# Estimates from a network trained on simulations for materials that may not exist (not calculations)

- Mg<sub>5</sub>Ga<sub>2</sub>Sn<sub>2</sub> intermetallic (Cmce), (041) face: ML-r2SCAN electron work function 3.9 eV
- calcium magnesium manganese arsenide (CaMgMnAs<sub>2</sub>) (P3m1), (10-10) face: ML-r2SCAN surface formation energy 0.9 J m⁻²
- a-Ge<sub>0.9</sub>Ti<sub>0.1</sub>O<sub>1.71</sub>N<sub>0.19</sub>/gallium nitride insulator-semiconductor interface: ML-r²SCAN with hybrid band edges (remark: a learned potential made the glass; this method failed a lab check) conduction band offset (CBO, Ge<sub>0.9</sub>Ti<sub>0.1</sub>O<sub>1.71</sub>N<sub>0.19</sub> relative to GaN) 1.0 eV
- Mn<sub>16</sub>H<sub>15</sub>NO<sub>4</sub> (P1): ML-HSE06 estimated energy gap 1.6 eV
- BeCdGe<sub>2</sub>As<sub>4</sub> (I-4), hydrogen interstitial (H<sub>i</sub>): an ML model of the study of a defect (r²SCAN, against HSE06's band edges) (remark: further charges may be stable) defect formation enthalpy at mid-gap E<sub>F</sub> under the growth conditions most favourable to the defect 1.8 eV
- barium magnesium telluride (BaMgTe<sub>2</sub>) (Fd-3m): ML-r2SCAN electronic contribution to the dielectric constant from r2SCAN 6.5
- CsNaGeSn<sub>5</sub>P<sub>6</sub> (P2<sub>1</sub>/m), (120) face: ML-r2SCAN ionization potential (IP) 4.0 eV
- PdNi<sub>2</sub>Sr<sub>5</sub> intermetallic (I4/mmm): ML-r2SCAN bulk modulus 28 GPa
- MgIrIn intermetallic (P4<sub>2</sub>/mmc), (110) face: ML-RPBE RPBE-calculated adsorption energy E<sub>ads</sub> for OH -0.6 eV
- rubidium rhenium oxide (Rb<sub>3</sub>ReO<sub>5</sub>) (P2<sub>1</sub>/c), neutral oxygen vacancy (V<sub>O</sub>), μ_O at the O-rich limit: ML-r2SCAN defect formation enthalpy ΔH<sub>f</sub> 3.7 eV
- (C6H8N2)(C6I2F4) (P-1): ML-HSE06 estimated energy gap 4.0 eV
- HgZr(CO<sub>3</sub>)<sub>2</sub> (P-1): ML-r2SCAN hole effective mass 2.8 m₀
- ScRu contact on c-BN(001): ML-r²SCAN with HSE06 band edges (remark: this method failed a lab check) Schottky barrier to the conduction band 3.4 eV
- Pt3Sn(111) on LiYF4(112) (scheelite structure): ML-r²SCAN+rVV10 (remark: this method failed a lab check) work of separation W<sub>sep</sub> 0.5 J m⁻²
- indium phosphide/GaAs<sub>1−x</sub>Sb<sub>x</sub> (x = 0.4375) heterojunction on InAs(001): ML-HSE06 + spin-orbit coupling (remark: this method failed a lab check) valence-band offset (InP minus GaAs<sub>0.5625</sub>Sb<sub>0.4375</sub>) -0.7 eV
- Zn<sub>2</sub>VSbO<sub>6</sub> (R3): ML-r2SCAN hole effective mass 8 m₀
- Ba<sub>2</sub>Sn<sub>2</sub>GeBi<sub>6</sub> (R-3m): ML-r2SCAN bulk resistivity at room temperature 85 μΩ·cm
- Cs<sub>3</sub>SiS<sub>3</sub> (C2/m): ML-r²SCAN+rVV10 (remark: without LO-TO splitting) maximum zone-center phonon frequency (no LO-TO splitting) 546 1/cm
- Mg<sub>3</sub>Au<sub>3</sub>Zn<sub>2</sub> intermetallic (Immm): ML-PBEsol + spin-orbit coupling bulk resistivity at room temperature 8 μΩ·cm
- cesium strontium carbide (Cs<sub>2</sub>SrC<sub>4</sub>) (I4/mmm): ML-DD-RSH-CAM estimated energy gap 4.8 eV
- Cu<sub>2</sub>Sn<sub>6</sub>RuSeO<sub>6</sub> (P2<sub>1</sub>/m): ML-r2SCAN bulk resistivity at room temperature 74 μΩ·cm
- FeGe<sub>15</sub>C<sub>8</sub>Se<sub>8</sub> (P1), (01-1) face: ML-r2SCAN surface formation energy 0.7 J m⁻²
- monolayer ZrS2 on CoSi2(111): ML-r²SCAN+rVV10 with HSE06 band edges (remark: this method failed a lab check) Schottky barrier to the conduction band 0.4 eV
- a-Hf<sub>0.93</sub>Lu<sub>0.07</sub>O<sub>0.786</sub>N<sub>0.786</sub>: ML-r²SCAN+rVV10 (remark: a learned potential made the glass) mass density (ρ) 10.1 g/cm3